Approximate values: calculated results with some random noise added.

Turning to YSi$_2$(101) (I4$_1$/amd) deposited on HfGeO$_4$(103) (I4$_1$/a) (remark: this method failed a lab check: a barrier's change between two metals on one substrate), the approximate r2SCAN+rVV10 with HSE06 band edges electron injection barrier amounts to about 2.7 eV.
Entry for the Bi(0001)/B$_2$O$_3$(01−11) interface: approximate r2SCAN+rVV10 with HSE06 band edges electron injection barrier = 3.30 eV.
Question: For Fd-3m Bi2Ir2O7(100) on Pbca HfO2(010) (remark: this method failed a lab check: a barrier's change between two metals on one substrate), what is the electron injection barrier in approximate r2SCAN+rVV10 with HSE06 band edges? Answer: 3.26 eV.
The approximate r2SCAN+rVV10 with HSE06 band edges result for the electron injection barrier of the Sb(0001)/zinc blende-structured BN(110) interface is 1.85 eV.
Evaluating the electron injection barrier for the Mo$_3$Os/diamond(111) metal-semiconductor junction (remark: this method failed its lab check) with approximate r2SCAN with HSE06 band edges gives 3.79 eV.
Property: electron injection barrier; system: CoSi(100) (P2$_1$3) deposited on ZnSe(110) (F-43m) (remark: this method failed a lab check: a barrier's change between two metals on one substrate); approximate r2SCAN+rVV10 with HSE06 band edges value: about 1.41 eV.
Our approximate r2SCAN with HSE06 band edges estimate of the electron injection barrier for the Hf$_5$Sn$_3$/InGaP$_2$(001) metal-semiconductor junction (remark: this method failed its lab check) is 0.1 eV.
The electron injection barrier obtained with approximate r2SCAN with HSE06 band edges for PtCoO2 on H-terminated diamond(001) (remark: this method failed its lab check) is about 4.9 eV.
Here the electron injection barrier for V(110) on Mg-ended KMgF3(001) (cubic perovskite structure) is given by approximate r2SCAN+rVV10 with HSE06 band edges as 3.84 eV.
According to approximate r2SCAN with hybrid band edges, the conduction-band offset ΔE$_c$ (barrier for electrons) for the a-B$_2$Si$_2$O$_7$–1L MoTe$_2$ interface (remark: a learned potential made the glass; this method failed its lab check) equals about 2.52 eV.
Evaluating the electron injection barrier for the LaSi$_2$/BeTe(001) metal-semiconductor junction (remark: this method failed a lab check: a barrier's change between two contacts on one III–V crystal; this method failed a lab check: a barrier's change between two nitrides or other such compounds on Si or Ge) with approximate r2SCAN with HSE06 band edges gives about 1.09 eV.
We consider I41/amd Sn(110) on P-3m1 ZrS2(0001) (remark: this method failed a lab check: a barrier's change between two metals on one substrate), for which the approximate r2SCAN+rVV10 with HSE06 band edges electron injection barrier is about 0.3 eV.
Our approximate r2SCAN with HSE06 band edges estimate of the electron injection barrier for the NbIr/ZnO(000-1) metal-semiconductor junction (remark: this method failed its lab check) is 0.09 eV.
